Crystal, Symmetry, System, Method, Remark, Result
VSe2/1L PbI2, -, -, ML-r2SCAN+rVV10, -, unrelaxed W_sep 0.20 J m⁻²
Ba3Ni7O10, Pmmm, -, ML-r2SCAN+U, -, G-modulus 52 GPa
Rb2SrMgBi2, Pmc2_1, -, ML-r2SCAN+rVV10, -, me* 0.108 m_e
LiZn3TaN4, C2/m, -, ML-DFT (r2SCAN), -, predicted band gap 2.05 eV
B9C2N9, Pm, "interstitial N, in the growth that favours it most", ML-r2SCAN with HSE06 band edges, further charges may be stable, formation energy with the Fermi level at midgap 5.76 eV
Os(0001) deposited on Si-terminated CoSi(111), -, -, ML-r2SCAN+rVV10, this method failed a lab check, reversible work per unit area to separate the interface into two free surfaces 4.27 J m⁻²
La4O4Se3, Amm2, -, ML-DFT (r2SCAN), -, mh 0.77 m_e
P-3m1 Ba3MgNb2O9(11-20) on F-43m ScNiBi(110), -, -, ML-r2SCAN+rVV10, this method failed a lab check, work per unit area to separate the interface into two free surfaces 1.39 J m⁻²
La3YSc3AlO12 (113), P1, from the bulk band edges, ML-hybrid DFT (HSE06), -, E_vac − E_VBM 6.88 eV
"Ta–La–Ge–O glass (19.3 at.% Ta, 9.2 at.% La, 3.2 at.% Ge and 68.4 at.% O)", -, -, ML-DFT (r2SCAN), a learned potential made the glass, form. energy -3.08 eV/atom
HoTiGe, P4/nmm, -, ML-DFT (r2SCAN), -, plasma frequency 2.69 eV
amorphous Hf85Si8Fe7 oxide, -, -, ML-r2SCAN+rVV10, a learned potential made the glass, energy of formation from the elements -3.58 eV/atom
YCo2ZnGe2, P-3m1, -, ML-DFT (r2SCAN), -, predicted band gap 0.00 eV
GaVO3, P2_1/m, -, ML-r2SCAN+U, -, ΔHf -2.31 eV/atom
Mg3CuAg2In3, P-62m, -, ML-DFT (r2SCAN), -, G-modulus 26.8 GPa
In4GaBi2, Cmmm, -, ML-r2SCAN+rVV10, -, plasma frequency 6.86 eV
"interface of MgS0.4375Se0.4375Te0.125 with Zn0.8125Hg0.1875Te, pseudomorphic on In0.375Ga0.625As(110)", -, -, ML-HSE06 + spin-orbit coupling, this method failed a lab check, CBM of Hg0.1875Zn0.8125Te relative to MgS0.4375Se0.4375Te0.125 -0.11 eV
"a-SiO2/(Mo,Pb)Ox/a-HfO2 (Mo:Pb = 75:25 in the interlayer)", -, -, ML-DFT (r2SCAN), a learned potential made the glass; this method failed a lab check; the HfO2 is largely crystalline, ΔVth -0.473 V
CaCO3, R-3, -, ML-DFT (r2SCAN), -, "average lattice thermal conductivity κL at 300 K without isotope scattering (Boltzmann transport equation, r2SCAN) 3.9 W m-1 K-1"
YScO2(O2), Cm, F-on-O substitution (F_O), ML-r2SCAN with HSE06 band edges, further charges may be stable, charge-state transition level (1+/0) referenced to the VBM 1.84 eV
Ti3FeHf2, C2/m, -, ML-DFT (r2SCAN), -, plasma frequency 2.33 eV
CsTmGeO4, Pnma, -, ML-hybrid DFT (HSE06), -, high-frequency relative permittivity 3.13
CuGaP2S6, P2_1, -, ML-hybrid DFT (HSE06), -, predicted band gap 2.58 eV
Ba13AsPdPt3, R-3m, -, ML-r2SCAN+rVV10, -, bulk modulus B0 12.4 GPa
Ca3NbO5, P1, -, ML-r2SCAN and HSE06, -, high-frequency relative permittivity 4.03
Cs4FeCoO4, R-3m, -, ML-r2SCANh, without LO-TO splitting, maximum zone-center phonon frequency (no LO-TO splitting) 811 cm^-1
Ra6ZrO8, Fm-3m, "interstitial Ra, in the growth that favours it most", ML-r2SCAN with HSE06 band edges, further charges may be stable, formation energy with the Fermi level at midgap -0.89 eV
solid solution of calcium in cobalt at a temperature of 500 K, -, -, ML-DFT (r2SCAN), -, GB segregation free energy -1.50 eV
Bi2Te3, R-3m, "interstitial Bi, in the growth that favours it most", ML-r2SCAN+rVV10 with HSE06 band edges, further charges may be stable, formation energy with the Fermi level at midgap 1.14 eV
SrSc4In2Ga3Ru2, R32, -, ML-DFT (r2SCAN), -, bulk modulus B0 80 GPa
MgIn2SnAs4, I-42m, Y on Mg's site, "an ML model of the study of a defect (r2SCAN+rVV10, against HSE06's band edges)", further charges may be stable, "defect formation energy for a midgap Fermi level, minimized over the allowed atomic chemical potentials 1.33 eV"
amorphous Al53Nb41Si6 oxide, -, -, ML-r2SCAN with HSE06's shift, a learned potential made the glass; this method failed a lab check, predicted optical band gap (Tauc) 4.41 eV